Estimates for ideal, clean interfaces

When cubic FeRh (111) covered by monoclinic Ir4Si5 (100) is calculated with ML-predicted r²SCAN+rVV10, the interfacial work of separation is 3.61 J/m². We ran ML-predicted r²SCAN+rVV10 on orthorhombic W2C (010) covered by tetragonal CrO2 (110) and found that its interfacial work of separation is 3.03 J/m². When Pnma BaCu2S2(100) on R-3m GaGeTe(0001) is calculated with ML-predicted r²SCAN+rVV10, the interfacial work of separation is 0.56 J/m². When rhombohedral Cs2O (10-14) covered by orthorhombic SrNbO3 (100) is calculated with ML-predicted r²SCAN+rVV10 (remark: this method failed a lab check: work of separation), the interfacial work of separation is 0.87 J/m². When tetragonal LiOH (001) covered by cubic ZrRh3 (100) is calculated with ML-predicted r²SCAN+rVV10 (remark: this method failed a lab check: work of separation), the interfacial work of separation is 0.7 J/m². When P63/mmc AlTi4N3(0001) on Pm-3m TmAu(111) is calculated with ML-predicted r²SCAN+rVV10, the interfacial work of separation is 3.29 J/m². We ran ML-predicted r²SCAN+rVV10 on cubic BP (111)A covered by hexagonal MoS2 (0001) and found that its interfacial work of separation is 1.04 J/m². When Pm-3m Ba3SnO(111) on P63/mmc Pr(0001) is calculated with ML-predicted r²SCAN+rVV10, the interfacial work of separation is 1.54 J/m². We ran ML-predicted r²SCAN+rVV10 on rhombohedral B13C2 (01-12) covered by hexagonal WC (10-11) and found that its interfacial work of separation is 4.63 J/m². When tetragonal HfO2 (100) covered by cubic Ta3Al2C (100) is calculated with ML-predicted r²SCAN+rVV10 (remark: this method failed a lab check: work of separation), the interfacial work of separation is 2.13 J/m². We ran ML-predicted r²SCAN+rVV10 on tetragonal BaMoO4 (001) covered by hexagonal Zr (0001) (remark: this method failed a lab check: work of separation) and found that its interfacial work of separation is 2.49 J/m². When hexagonal MoSe2 (0001) covered by orthorhombic Pd2B (101) is calculated with ML-predicted r²SCAN+rVV10 (remark: this method failed a lab check: work of separation), the interfacial work of separation is 0.84 J/m². When cubic LaPt2 (110) covered by cubic TiIr3 (110) is calculated with ML-predicted r²SCAN+rVV10, the interfacial work of separation is 4.38 J/m². When tetragonal Ti2N (110) covered by cubic FeRh (110) is calculated with ML-predicted r²SCAN+rVV10, the interfacial work of separation is 3.8 J/m². We ran ML-predicted r²SCAN+rVV10 on fluorite ThO2 (110) covered by cubic ZrC (100) (remark: this method failed a lab check: work of separation) and found that its interfacial work of separation is 0.99 J/m². When P4/mmm NbIr(101) on Fm-3m NdTe(100) is calculated with ML-predicted r²SCAN+rVV10, the interfacial work of separation is 2.25 J/m². We ran ML-predicted r²SCAN+rVV10 on tetragonal PaAs2 (001) covered by α-MoB (001) and found that its interfacial work of separation is 2.32 J/m². We ran ML-predicted r²SCAN+rVV10 on Sr (111) on La-terminated La2SiO5 (010) (remark: this method failed a lab check: a work of adhesion's change between two substrates) and found that its interfacial work of separation is 0.76 J/m². We ran ML-predicted r²SCAN+rVV10 on marcasite-type CuSe2 (010) covered by hexagonal Ru (10-10) and found that its interfacial work of separation is 2.68 J/m². When Pnma ZrGe(001) on P-3m1 PdTe2(0001) is calculated with ML-predicted r²SCAN+rVV10, the interfacial work of separation is 1.7 J/m². We ran ML-predicted r²SCAN+rVV10 on P6/mmm LaCu2(10-10) on R-3m NaYS2(0001) (remark: this method failed a lab check: work of separation) and found that its interfacial work of separation is 0.92 J/m². When orthorhombic Cu3Ge (100) covered by rhombohedral PtTe (0001) is calculated with ML-predicted r²SCAN+rVV10, the interfacial work of separation is 1.08 J/m². We ran ML-predicted r²SCAN+rVV10 on cubic LaPd3 (110) covered by C15 NdMg2 (110) and found that its interfacial work of separation is 3.15 J/m². We ran ML-predicted r²SCAN+rVV10 on cubic SrHg (111) covered by cubic LaMg2 (111) and found that its interfacial work of separation is 1.55 J/m².